Rough figures, taken from calculations and perturbed at random.

Checked the approximate HSE06 hybrid DFT partition energy (inside Si0.5Ge0.5 less inside Ge) for interstitial chlorine at the interface of Si0.5Ge0.5 grown on (001)-oriented germanium (1.55·10¹⁴ at./cm²) (remark: the alloy is an ordered stand-in) and got -0.2 eV.
With the approximate HSE06 hybrid DFT functional, the binding energy (positive if they attract) (between neutral defects) for a nearest-neighbor O(C)–O(C) pair in β-SiC works out to 1.0 eV.
This section concerns a vertical PtTe2/Mo0.5W0.5Se2 heterostructure of monolayers (remark: this method failed a lab check: barrier for holes), whose hole barrier from the lower sheet into the upper in approximate r2SCAN+rVV10 with HSE06 band edges is about -0.47 eV.
For B_Al, B_Ga or B_In at the In0.5Al0.5P/In0.5Ga0.5P(001) interface (0.78·10¹⁴ at./cm²), the shift of the band offsets (In0.5Al0.5P less In0.5Ga0.5P) at the approximate r2SCAN meta-GGA level of theory is 0.00 eV.
If you need the conduction offset (film less substrate) for CaSnO3(0001) (R-3)/SiO2(101) (P41212), approximate r2SCAN+rVV10 with HSE06 band edges gives about 0.15 eV.
Estimated segregation energy (from the interior of Al0.5Ga0.5As) for Sb in place of As at the interface of Al0.5Ga0.5As on GaAs(001) (1.56×10¹⁴ per cm²) (approximate HSE06 hybrid DFT): -0.1 eV.
